| Compound | Space group | Functional | Zero point energy [meV/atom] |
|---|---|---|---|
| CuAl5S8 | C2, monoclinic | ML-r²SCAN | 51.6 |
| Ag2TeO3 | P21/c | ML-r²SCAN | 44.0 |
| LiHfO(PO4) | C2/c, monoclinic | ML-r²SCAN | 85 |
| Eu3Y3In10O24 | Pnnm, orthorhombic | ML-r²SCAN | 58.2 |
| AgLa2NbO6 | P2_1/c, monoclinic | ML-r²SCAN | 52.4 |
| Sr2Bi2O2Te3 | C2/m, monoclinic | ML-r²SCAN+rVV10 | 27.9 |
| Ba2Mn2OS2F2 | I4/mmm, tetragonal | ML-r²SCAN | 35.0 |
| W2PdSe2S4 | C2/m, monoclinic | ML-r²SCAN+rVV10 | 42.7 |
| Mg2CdNiSe3S | Amm2, orthorhombic | ML-r²SCAN+rVV10 | 32.7 |
| MoCoNi | F-43m | ML-r²SCAN | 37.7 |
| Cs2TiCl6 | Fm-3m | ML-r²SCAN+rVV10 | 28.0 |
| Ca6N2Te3 | P21/c | ML-r²SCAN+rVV10 | 36.5 |
| HfGeSi4 | C2/m, monoclinic | ML-r²SCAN+rVV10 | 46.5 |
| ScNiMg | I4_1md, tetragonal | ML-r²SCAN | 34.5 |
| BaW2O6 | C2/m | ML-r²SCAN+U | 64.6 |
| C10H10F6N2PPd | P-1 | ML-r²SCAN+rVV10 | 184 |
| lithium samarium molybdate (LiSmMo2O8) | P2/c, monoclinic | ML-r²SCAN | 70.5 |
| RuNb | P2_1/c, monoclinic | ML-r²SCAN | 29.9 |
| Ti8Mn9Cu11Rh6 | P6/mmm, hexagonal | ML-r²SCAN | 33.1 |
| CaAl2TeO6 | C2/c | ML-r²SCAN | 76 |
| TlSi3Bi2PtAu2 | R-3, rhombohedral | ML-r²SCAN | 26.5 |
| La30Zr2Al9Rh | P-3m1 | ML-r²SCAN | 18.0 |
| Ba3LaScSO5 | Cm, monoclinic | ML-r²SCAN | 41.9 |
| NaMgBi | P2_12_12, orthorhombic | ML-r²SCAN+rVV10 | 25.0 |
| Bi4Te3Se3 | Pnnn, orthorhombic | ML-r²SCAN+rVV10 | 16.9 |
| K2F3 | C2/m, monoclinic | ML-r²SCAN | 32.3 |
| Li7In4AgSe12 | I4/mmm | ML-r²SCAN | 27.3 |
| AlInCo2P8 | R3m, rhombohedral | ML-r²SCAN | 53.6 |
| Cd2Ge2AsN3 | C2, monoclinic | ML-r²SCAN | 57.9 |
| CaSi2O5 | P-1, triclinic | ML-r²SCAN | 93 |
| Na5ReO6 | C2/m, monoclinic | ML-r²SCAN | 60.7 |
| MnGe3Pt3Se14 | Pm-3m, cubic | ML-r²SCAN+rVV10 | 28.4 |